Machine-learning estimates:

ML-r2SCAN with hybrid band edges predicts that 4H-SiC covered by a-Hf₀.₈Y₀.₂O₁.₆₃N₀.₁₈ (remark: a learned potential made the glass; this method failed a lab check) has an electron barrier of 0.53 eV.
ML-r2SCAN with hybrid band edges gives gallium nitride covered by a-Hf₂P₂O₇ (remark: a learned potential made the glass; this method failed a lab check) an electron barrier of 3.30 eV.